Compound & Space group & System & Theory & Migration barrier [eV] \\
\hline
Y5Ge3O & P63/mcm, No. 193 & O_i migration, path: the easiest & ML-r²SCAN on a learned potential's paths & 0.68 \\
AgZnSiTe3 & P21/c, No. 14 & Zn vacancy diffusion, ion charge: 1, path: the easiest & ML-HSE06 on a learned potential's paths & 0.91 \\
VWO4 & P2/c, No. 13 & O vacancy diffusion, ion charge: -2, path: the easiest & ML-HSE06 on a learned potential's paths & 1.28 \\
AgMg2AlS4 & I-42m, No. 121 & Ag vacancy diffusion, ion charge: 1, path: the easiest & ML-HSE06 on a learned potential's paths & 1.30 \\
Ca5ScCo4Si9 & P42/mnm, No. 136 & Si_i migration, path: the easiest & ML-r²SCAN on a learned potential's paths & 1.02 \\
Mg3ScN3 & P-3m1, No. 164 & Mg vacancy diffusion, ion charge: 2, path: the easiest & ML-r²SCAN on a learned potential's paths & 0.83 \\
BeGeSe2 & Cmmm, No. 65 & Be vacancy diffusion, ion charge: 2, path: the easiest & ML-HSE06 on a learned potential's paths & 0.95 \\
Dy2CaSe4 & P4/ncc, No. 130 & Ca vacancy diffusion, ion charge: 2, path: the easiest & ML-r²SCAN on a learned potential's paths & 1.09 \\